Machine-learning estimates, not calculations

ML-estimated r2SCAN+rVV10 run on Pm-3m Sc₃InN(110)/I4/mcm CuAl₂(211) junction finished: ideal work of separation = 2.3 J m-2
ML-estimated r2SCAN+rVV10 run on Pm-3m FeNi₃(100)/Fm-3m TiN(100) junction finished: ideal work of separation = 2.52 J m-2
ML-estimated r2SCAN+rVV10 run on R-3m As(0001)/P-3m1 HfS₂(0001) junction (remark: this method failed a lab check: work of separation) finished: ideal work of separation = 0.36 J m-2
ML-estimated r2SCAN+rVV10 run on R-3m RbHoS₂(0001)/P-31m SrSb₂O₆(10-11) junction finished: ideal work of separation = 0.34 J m-2
ML-estimated r2SCAN+rVV10 run on Pm-3m TiRu(100) on P63/mmc WB2(10-12) finished: ideal work of separation = 5.19 J m-2
ML-estimated r2SCAN+rVV10 run on Fm-3m Au(111)/Fm-3m NdSb(100) junction finished: ideal work of separation = 1.61 J m-2
ML-estimated r2SCAN+rVV10 run on P-6m2 TaN(10-10)/P6₃/mmc Be(0001) junction finished: ideal work of separation = 1.75 J m-2
ML-estimated r2SCAN+rVV10 run on interface between Ir(001) and SnO₂(101) (rutile type) (remark: this method failed a lab check: a work of adhesion's change between two substrates) finished: ideal work of separation = 2.35 J m-2
ML-estimated r2SCAN+rVV10 run on Fm-3m PtSn₂(111)/Pm-3m HfRu(111) junction finished: ideal work of separation = 3.78 J m-2
ML-estimated r2SCAN+rVV10 run on I4₁/amd YSi₂(001)/C2/m Ni₃Sn₄(100) junction finished: ideal work of separation = 2.8 J m-2
ML-estimated r2SCAN+rVV10 run on C2/c BiVO₄(010)/C2/c LiTa₃O₈(110) junction finished: ideal work of separation = 0.55 J m-2
ML-estimated r2SCAN+rVV10 run on Fm-3m BaF₂(110)/F-43m TiNiSn(110) junction finished: ideal work of separation = 1.06 J m-2
ML-estimated r2SCAN+rVV10 run on P6/mmm CoSn(10-10) on Fd-3m Ge(111) (remark: this method failed a lab check: work of separation) finished: ideal work of separation = 2.06 J m-2
ML-estimated r2SCAN+rVV10 run on Pm-3m HfIr₃(100)/P2₁/c MoO₂(010) junction finished: ideal work of separation = 2.95 J m-2
ML-estimated r2SCAN+rVV10 run on P6₃/mcm Hf₅Ge₃(10-10)/Fd-3m Ge(110) junction (remark: this method failed a lab check: work of separation) finished: ideal work of separation = 3.05 J m-2
ML-estimated r2SCAN+rVV10 run on P63/mmc Re(0001) on Fm-3m Ag(100) finished: ideal work of separation = 3.16 J m-2